# Approximate values from a learned model for known or invented materials

Q: What does ML-r2SCAN+rVV10 with HSE06 band edges give for Os(0001) on PbWO4(101) (scheelite structure)?
A: The n-SBH is 2.0 eV.

Task: estimate the ML-HSE06 result for rhombohedral KLiSc2Se4 (R-3m).
Answer: predicted VBM–CBM gap 2.2 eV

Task: estimate the ML-r2SCAN result for a hexagonal Cu2Sn4Sr3(20-21) slab (P-6).
Answer: specific surface energy 0.7 J/m²

Q: What does ML-r2SCAN+rVV10 with HSE06 band edges give for the GaPO4 (01−12)–Au (001) interface?
A: The n-SBH is 2.8 eV.

Task: estimate the ML-r2SCAN result for the (0001) surface of MnGa (R-3m).
Answer: WF 4.3 eV

Task: estimate the ML-r2SCAN+rVV10 result for SiO2–Al2O3–P2O5 glass (63 mol% SiO2, 18.5 mol% Al2O3, 18.5 mol% P2O5) (remark: a learned potential made the glass).
Answer: Young's modulus (Y) 66 GPa

Task: estimate the ML-r2SCAN result for W3Nb2Fe15 (R-3m).
Answer: shear modulus 102 GPa

Q: What does ML-r2SCAN give for tetragonal AgBO5SiZn (I-4)?
A: The ε∞ is 2.9.

Task: estimate the ML-r2SCAN, quasi-harmonic to first order result for orthorhombic O5TiZn3 (Pmma).
Answer: direction-averaged linear expansion coefficient αL(300 K) computed with the r2SCAN functional 7 10⁻⁶/K

Task: estimate the ML-r2SCAN+rVV10 with HSE06 band edges result for rhombohedral B (10-11) on top of rhombohedral Sb2TeSe2 (0001).
Answer: valence band offset Ev(B) − Ev(Sb2TeSe2) 0.2 eV

Q: What does ML-r2SCANh give for monoclinic Ba2O9P2V (C2/c) (remark: without LO-TO splitting)?
A: The top zone-centre optical mode is 1177 cm^-1.

Q: What does ML-r2SCAN give for Zn4B6O12Se (I-43m) (at 300 K)?
A: The lattice thermal conductivity κl in the absence of isotopic disorder is 21 W m⁻¹ K⁻¹.

Task: estimate the ML-r2SCAN result for ZrBi on SiGe(110).
Answer: interfacial energy 0.3 J/m²

Q: What does ML-r2SCAN, with HSE06's ε∞ give for rhombohedral Ho3O6Y (R-3)?
A: The static k value is 12.

Q: What does ML-r2SCAN with HSE06 band edges give for the Ta2AlC/6H-SiC (000-1) contact (remark: this method failed a lab check)?
A: The n-SBH is 0.1 eV.

Q: What does ML-r2SCAN+rVV10 give for SnO2–HfO2–ZnO glass (53 mol% SnO2, 25 mol% HfO2, 22 mol% ZnO) (remark: a learned potential made the glass)?
A: The ρ is 7.2 g/cm^3.

Q: What does ML-r2SCAN give for amorphous Hf53Mg29Si18 oxynitride with 50% N (remark: a learned potential made the glass)?
A: The εs is 18.

Task: estimate the ML-r2SCAN result for orthorhombic Ge3SiZr2 (Pmma).
Answer: average linear thermal expansivity at T = 300 K 10 10⁻⁶/K

Task: estimate the ML-r2SCAN+rVV10 with HSE06 band edges result for a sulfur-for-nitrogen substitution (S_N) in rhombohedral BrNZr (R-3m) (in the growth that favours it most) (remark: further charges may be stable).
Answer: E_form (EF at midgap) 1.1 eV

Q: What does ML-r2SCAN give for a neutral vacant potassium site (Va_K) in tetragonal KMgSb (P4/nmm) (K-rich)?
A: The E_f is 2.1 eV.

Q: What does ML-r2SCAN+rVV10 give for a monoclinic AuCsSbSe6Tl(20-1) slab (C2/m)?
A: The specific surface energy is 0.3 J/m².

Q: What does ML-r2SCAN+rVV10 give for a cubic TaC (100)/tetragonal Fe2B (001) stack (remark: this method failed a lab check)?
A: The work of separation per unit area is 3.3 J/m².

Task: estimate the ML-r2SCAN result for SiO2–MgO glass (76 mol% SiO2, 24 mol% MgO) (remark: a learned potential made the glass).
Answer: predicted Eg (with band tails) 4.5 eV

Q: What does ML-r2SCAN give for amorphous Si84Al16 oxynitride with 9% N (remark: a learned potential made the glass)?
A: The εs is 4.6.